In place of calculations or measurements, all entries below give a machine-learned model's estimate of what the named method would yield. Some random noise has been added.

The ML-HSE06 hybrid DFT value of the trapping energy (energy released when the neutral cluster binds one more neutral interstitial) for the defect in α-germanium made by adding Ni at an interstitial site to the vacancy-dopant cluster Si4V is about 4.28 eV.
System: a vacancy with two In on neighbouring lattice sites in α-Ge with the vanadium interstitial attached; functional: ML-HSE06 hybrid DFT; interstitial trapping energy (energy before capture minus energy after, neutral charge states throughout): 2.1 eV.
ML-HSE06 hybrid DFT | a single Hf interstitial trapped by a single Al2V defect in germanium | attachment energy (one extra neutral interstitial joining a neutral cluster, positive if bound) | about 2.4 eV
For the interfacial dopant segregation energy for the HfZn$_{2}$/Si(110) interface with Al on the Si sublattice (remark: an idealized interface), the ML-r2SCAN meta-GGA value is about -1.1 eV.
When a F_{Ge}-Nbᵢ pair in zinc-blende SiGe (ordered arrangement of the alloy atoms) is treated with ML-HSE06 hybrid DFT, the pair binding energy (energy released on pairing) for neutral pair from neutral constituents is 3.0 eV.
This section concerns the bromine–iron complex (Br_O–Fe_i) in bixbyite In2O3, whose pair binding energy (neutral defects, > 0 is attractive) in ML-HSE06 hybrid DFT is about -1.14 eV.
The ML-r2SCAN+rVV10 prediction for the work of separation after relaxation of VN(001) (rock salt structure) coated with Al(001), with 5.3 B atoms per square nanometre at the boundary (remark: this method has passed no lab check, and failed one on pairs that react) is about 1.62 J/m².
Next is a single B interstitial at the interface of Li (bcc) on Si(001) (remark: an idealized interface), where ML-r2SCAN meta-GGA puts the segregation energy (dopant energy at the best interface site minus that inside the semiconductor) at about -3.85 eV.
The ML-HSE06 hybrid DFT value of the binding energy of the complex (positive if bound) for neutral pair from neutral constituents for C on O's site next to S on O's site in cubic Y2O3 (Ia-3) is 1.4 eV.
When the Ir(001)/NaF(001) (rock salt structure) interface after the addition of 9.6e14 atoms/cm² of P (remark: this method failed a lab check: a work of adhesion's change between two substrates) is treated with ML-r2SCAN+rVV10, the relaxed work of separation is about 0.49 J/m².
Note that the ML-r2SCAN meta-GGA interfacial segregation energy (energy at the preferred interface site, taking the semiconductor interior as zero) for an extra Au atom between lattice sites at the plane of contact between a-Si$_{0.9}$Ge$_{0.1}$O$_{2}$ and Si(001) (remark: an idealized interface; a learned potential made the glass) is about -1.3 eV.
ML-r2SCAN meta-GGA puts the relaxed adhesion energy (work per area to split the interface, minimized over which surface keeps the impurity) for an interface holding 6.5e14 H atoms per square centimetre between Ta(110) and MoSi$_{2}$(001) (molybdenum disilicide structure) (remark: not checked against measurements) at 3.0 J/m².
